Estimated by a model fitted to DFT

[surrogate r2SCAN+rVV10] CuAl(001)/HoS(100): interfacial work of separation = 1.8 J m⁻²
[surrogate r2SCAN+rVV10] Ni(111) on YOF(0001) (rhombohedral oxyfluoride structure) (remark: this method failed a lab check: a work of adhesion's change between two substrates): interfacial work of separation = 0.6 J m⁻²
[surrogate r2SCAN+rVV10] TiN(100)/LaMg(100): interfacial work of separation = 1.4 J m⁻²
[surrogate r2SCAN+rVV10] BaMg2Sb2(0001)/Na2HgO2(110): interfacial work of separation = 0.9 J m⁻²
[surrogate r2SCAN+rVV10] Zn(0001) coating on Ni2B(112) (remark: this method has passed no lab check, and failed one on pairs that react): interfacial work of separation = 3.1 J m⁻²
[surrogate r2SCAN+rVV10] C2/m Pt3Si(11-1) on P63/mmc Ta2GaC(0001): interfacial work of separation = 5.4 J m⁻²
[surrogate r2SCAN+rVV10] I4/mmm TiH2(101) on P63/mmc LiO(10-12) (remark: this method failed a lab check: work of separation): interfacial work of separation = 3.5 J m⁻²
[surrogate r2SCAN+rVV10] TiH2(112)/Ca4As2O(001) (remark: this method failed a lab check: work of separation): interfacial work of separation = 1.5 J m⁻²
[surrogate r2SCAN+rVV10] V2AlC(0001)/CaPdF6(11-20) (remark: this method failed a lab check: work of separation): interfacial work of separation = 4.4 J m⁻²
[surrogate r2SCAN+rVV10] Au(111) on HfO2(101) (tetragonal zirconia structure) (remark: this method failed a lab check: a work of adhesion's change between two substrates): interfacial work of separation = 0.7 J m⁻²
[surrogate r2SCAN+rVV10] La(001) coating on Zr-terminated SrZrO3(010) (remark: this method failed a lab check: a work of adhesion's change between two substrates): interfacial work of separation = 1.7 J m⁻²
[surrogate r2SCAN+rVV10] SrH2(100)/CuSbS2(100): interfacial work of separation = 1 J m⁻²
[surrogate r2SCAN+rVV10] YPt3(110)/NbSb2(001): interfacial work of separation = 3.8 J m⁻²
[surrogate r2SCAN+rVV10] KN3(100)/YVO4(100): interfacial work of separation = 0.9 J m⁻²
[surrogate r2SCAN+rVV10] LaCuO3(11-20)/Ge(100) (remark: this method failed a lab check: work of separation): interfacial work of separation = 2.2 J m⁻²
[surrogate r2SCAN+rVV10] Mg(0001)/NbB(111): interfacial work of separation = 2.5 J m⁻²
[surrogate r2SCAN+rVV10] Ti(0001) on PtCoO2(11−20) (delafossite structure) (remark: this method has passed no lab check, and failed one on pairs that react): interfacial work of separation = 5.2 J m⁻²
[surrogate r2SCAN+rVV10] Sr2NBr(0001)/Rb2P3(111): interfacial work of separation = 0.3 J m⁻²
[surrogate r2SCAN+rVV10] In(101) coating on WO2(111) (remark: this method has passed no lab check, and failed one on pairs that react): interfacial work of separation = 1 J m⁻²
[surrogate r2SCAN+rVV10] P6/mmm MgB2(10-10) on Pm-3m ScAl3(110): interfacial work of separation = 3.5 J m⁻²
[surrogate r2SCAN+rVV10] ZrSi(001)/Ru(10-11): interfacial work of separation = 4.8 J m⁻²
[surrogate r2SCAN+rVV10] LaRh(010)/In2O3(110) (remark: this method failed a lab check: work of separation): interfacial work of separation = 2.3 J m⁻²
[surrogate r2SCAN+rVV10] Fd-3m C(100) on Pnma CaZrO3(010): interfacial work of separation = 3 J m⁻²
[surrogate r2SCAN+rVV10] Pnma PbCl2(100) on P4/nmm PbClF(001): interfacial work of separation = 0.4 J m⁻²
[surrogate r2SCAN+rVV10] Nb2Se(100)/Ta2B(101): interfacial work of separation = 3 J m⁻²
[surrogate r2SCAN+rVV10] LaZn(100)/ferroelectric orthorhombic ZrO2(110) (remark: this method failed a lab check: work of separation): interfacial work of separation = 2 J m⁻²
[surrogate r2SCAN+rVV10] Sr(001) coating on Mo2C(101) (remark: this method has passed no lab check, and failed one on pairs that react): interfacial work of separation = 1.9 J m⁻²
[surrogate r2SCAN+rVV10] ZrOS(110)/BiFeO3(11-20): interfacial work of separation = 1.9 J m⁻²
[surrogate r2SCAN+rVV10] YB12(110)/NaNO3(10-11) (remark: this method failed a lab check: work of separation): interfacial work of separation = 1 J m⁻²
[surrogate r2SCAN+rVV10] YCo5(11-21)/Te2SO7(010) (remark: this method failed a lab check: work of separation): interfacial work of separation = 0.9 J m⁻²
[surrogate r2SCAN+rVV10] PtSn(10-11)/NiB(111): interfacial work of separation = 2.4 J m⁻²
[surrogate r2SCAN+rVV10] Ibam SiSe2(110) on I-42d MgGeAs2(100): interfacial work of separation = 0.2 J m⁻²